Estimated by a model fitted to DFT

1. orthorhombic CaCl2(100) covered by L21 Co2MnSn(100): ML-r2SCAN+rVV10 (remark: this method failed a lab check: work of separation) ideal work of separation (W_sep) 0.8 J/m²
2. fcc Pd(111) covered by cubic Ir3Ge7(110): ML-r2SCAN+rVV10 ideal work of separation (W_sep) 3.5 J/m²
3. cubic YZn(100) covered by orthorhombic W2C(101): ML-r2SCAN+rVV10 ideal work of separation (W_sep) 4 J/m²
4. bcc Li(111) covered by orthorhombic PtGe2(010): ML-r2SCAN+rVV10 ideal work of separation (W_sep) 2.1 J/m²
5. hexagonal BaAgP(0001) covered by rhombohedral KDyS2(0001): ML-r2SCAN+rVV10 ideal work of separation (W_sep) 1 J/m²
6. fluorite-type PrH2(111) covered by trigonal Ti3O(0001): ML-r2SCAN+rVV10 ideal work of separation (W_sep) 2.3 J/m²
7. cubic HfC(100) covered by orthorhombic V2B3(010): ML-r2SCAN+rVV10 ideal work of separation (W_sep) 3.8 J/m²
8. rhombohedral CsGeI3(11-20) covered by tetragonal GeO2(100): ML-r2SCAN+rVV10 ideal work of separation (W_sep) 0.3 J/m²
9. cubic ZnS(111)A covered by hexagonal BN(0001): ML-r2SCAN+rVV10 ideal work of separation (W_sep) 0.3 J/m²
10. antiperovskite Na3OCl(110) covered by tetragonal HfO2(101): ML-r2SCAN+rVV10 ideal work of separation (W_sep) 0.5 J/m²
11. C49 ZrSi2(001) covered by orthorhombic IrGe(011): ML-r2SCAN+rVV10 ideal work of separation (W_sep) 2.7 J/m²
12. tetragonal MoO2(101) covered by hexagonal Ti2InN(0001): ML-r2SCAN+rVV10 ideal work of separation (W_sep) 4.2 J/m²
13. antiperovskite Na3OCl(110) covered by hexagonal BN(0001): ML-r2SCAN+rVV10 ideal work of separation (W_sep) 0.2 J/m²
14. orthorhombic Sr3P4(010) covered by orthorhombic IrGe(011): ML-r2SCAN+rVV10 (remark: this method failed a lab check: work of separation) ideal work of separation (W_sep) 1.4 J/m²
15. P42/mnm V8N(110) on I41/amd Mo2N(001): ML-r2SCAN+rVV10 ideal work of separation (W_sep) 5.2 J/m²
16. tetragonal ZnF2(100) covered by trigonal Ta2C(0001): ML-r2SCAN+rVV10 (remark: this method failed a lab check: work of separation) ideal work of separation (W_sep) 2.5 J/m²
17. Pm-3m AuZn(111) on Pnma MoO3(100): ML-r2SCAN+rVV10 (remark: this method failed a lab check: work of separation) ideal work of separation (W_sep) 1 J/m²
18. cubic CsCl(110) covered by orthorhombic Zr3AlN(021): ML-r2SCAN+rVV10 (remark: this method failed a lab check: work of separation) ideal work of separation (W_sep) 0.7 J/m²
19. trigonal HfTe2(0001) covered by hexagonal WN(10-10): ML-r2SCAN+rVV10 ideal work of separation (W_sep) 0.5 J/m²
20. cubic LaPd3(111) covered by orthorhombic CuTe(001): ML-r2SCAN+rVV10 ideal work of separation (W_sep) 1.2 J/m²
21. cubic CdTe(110) covered by tetragonal InGaSb2(001) [zincblende (100)]: ML-r2SCAN+rVV10 ideal work of separation (W_sep) 0.5 J/m²
22. oP10-CrB4(001) covered by cubic CoSi2(110): ML-r2SCAN+rVV10 ideal work of separation (W_sep) 3.7 J/m²
23. Fm-3m TbAs(100) on P63/mmc C(0001): ML-r2SCAN+rVV10 ideal work of separation (W_sep) 0.2 J/m²
24. Au(111) on AlN(11−20) (wurtzite structure): ML-r2SCAN+rVV10 (remark: this method failed its lab check) separation work 1.3 J/m²
25. cubic MgRh2O4(110) covered by hexagonal SrAs(10-10): ML-r2SCAN+rVV10 ideal work of separation (W_sep) 3.5 J/m²
26. cubic ZrOS(100) covered by fcc Pt(111): ML-r2SCAN+rVV10 (remark: this method failed a lab check: work of separation) ideal work of separation (W_sep) 2 J/m²
27. wurtz-kesterite Ag2ZnSiS4(010) covered by β-Mo2N(100): ML-r2SCAN+rVV10 (remark: this method failed a lab check: work of separation) ideal work of separation (W_sep) 1.4 J/m²
28. chalcopyrite AgAlTe2(110) covered by MoSi2-type TaNi2(112): ML-r2SCAN+rVV10 (remark: this method failed a lab check: work of separation) ideal work of separation (W_sep) 2.3 J/m²
29. P21/c Co2Al9(101) on P-3m1 Ag2F(01-11): ML-r2SCAN+rVV10 ideal work of separation (W_sep) 2.3 J/m²
30. cubic PtAl(100) covered by rhombohedral Pt3Te4(0001): ML-r2SCAN+rVV10 ideal work of separation (W_sep) 1.2 J/m²
31. hexagonal ZrNi3(10-10) covered by hexagonal La(0001): ML-r2SCAN+rVV10 ideal work of separation (W_sep) 3.4 J/m²
32. trigonal MgAl2C2(10-11) covered by cubic TiN(100): ML-r2SCAN+rVV10 (remark: this method failed a lab check: work of separation) ideal work of separation (W_sep) 1 J/m²